{"formula": "Na2Bi4Se7", "sg": "P2_1/m", "case": "neutral vacant Se site, Se-rich", "xc": "ML-DFT-r2SCAN", "formation energy [eV]": 1.7}
{"formula": "LaPt5 contact to O-terminated diamond(111)", "xc": "ML-DFT-r2SCAN", "areal energy density of the interface [J/m^2]": -1.7}
{"formula": "amorphous SiAsTeSe (atomic ratio Si:As:Te:Se = 7:36:44:13)", "xc": "an ML model of a learned potential", "density (d) [g cm⁻³]": 4.9}
{"formula": "LaY2ScSe4", "sg": "P2/m", "xc": "ML-DFT-HSE06", "predicted band gap [eV]": 0.0}